Estimates, from a fitted model

Columns: ML-estimated nanoindentation hardness [GPa]; ML-estimated bulk modulus [GPa]; ML-estimated Debye temperature θ_D [K]; ML-estimated enthalpy of formation from the elements [eV/atom]; ML-estimated thermal conductivity [W/mK]
NiPd7: 1.1, 191, 291, -0.02, 70
TiFeSb: 6.4, 114, 347, -0.45, 11.9
P6/mmm YNi4.44In0.56: 5.7, 139, 361, -0.35, 18.3
SrTa2N2O11: 3.5, 57, 333, -1.9, 1.60
hexagonal HfSn1.2Si0.8Cu5 (P63/mmc): 5.1, 123, 319, -0.25, 23.9
AlAu7: 2.1, 153, 148, -0.13, 52
La0.53Nd0.47B6: 24, 177, 747, -0.51, 77
ErNiPt3: 4.2, 189, 258, -0.75, 21.7
P3H5: 1.4, 6.8, 255, 0.02, 4.95
Si9Rh2: 9, 143, 516, -0.28, 11.6
CdPrAgO3: 4.4, 106, 275, -2.0, 2.09
CrAg: 2.2, 102, 310, 0.17, 44.0
Hf3Li4Ga4: 4.3, 78, 311, -0.41, 22.9
HfNbTm: 2.0, 85, 202, -0.07, 15.2
Zr6S5: 6.5, 112, 364, -1.6, 11.8
Ti3CoO6: 10, 175, 604, -2.9, 2.52
BaTiSe2: 2.8, 49.5, 236, -1.7, 1.43
ZnSbNi: 4.3, 107, 297, -0.26, 61
LaAuAs0.25Sb0.75: 2.9, 78, 221, -1.0, 1.24
HfTl6Ge2Te4S5: 0.9, 25.1, 140, -0.52, 0.300
PtSe: 2.6, 104, 192, -0.32, 11.3
LaNi4: 4.5, 127, 314, -0.27, 24.2
Fe2MoC4: 16, 270, 715, 0.03, 21.1
Fe2MoAl4: 7.5, 152, 536, -0.31, 7.7
Li18Tb2ZnTe13: 1.5, 30.6, 236, -1.2, 1.43
WB3.948C0.252: 32, 273, 750, -0.23, 43.1
Sm2W2C3: 10, 169, 357, -0.39, 10.8
Ti0.8Zr0.2: 2.7, 98, 321, -0.04, 15.8
MnCoNiRh: 2.2, 162, 392, -0.18, 57
Ca2LiCoSi2: 5.1, 52, 395, -0.49, 6.1
orthorhombic W3Ge6.63Ba0.37 (Cmcm): 7.4, 150, 372, -0.04, 6.2
LaYGe: 2.8, 59, 257, -0.8, 3.53